# Estimates from a network trained on simulations for real and hypothetical materials

At the ML-r2SCAN meta-GGA level, Pd2ScSi4Sr [Amm2, #38] shows an unscreened plasma frequency of 4.6 eV.

At the ML-r2SCAN meta-GGA level, Ta5Nb6Ag [Immm] shows an unscreened plasma frequency of 4.9 eV.

At the ML-r2SCAN meta-GGA level, Au4La5Ni2Pd2 [P42/mmc, #131] shows an unscreened plasma frequency of 3.0 eV.

According to ML-r2SCAN meta-GGA, CuGaPd3 [Cmcm, #63] has an unscreened plasma frequency of 5.7 eV.

At the ML-r2SCAN meta-GGA level, Ba3Ti5Si6Ag5Au2 [I-4m2] shows an unscreened plasma frequency of 1.7 eV.

According to ML-r2SCAN meta-GGA, Ir6SnZnZr8 [P4/nmm, #129] has an unscreened plasma frequency of 3.5 eV.

At the ML-r²SCAN+U level, K3Mn2O8 [C2/m] shows an unscreened plasma frequency of 0.4 eV.

At the ML-r2SCAN meta-GGA level, CdFeGe2 [C2/m] shows an unscreened plasma frequency of 3.0 eV.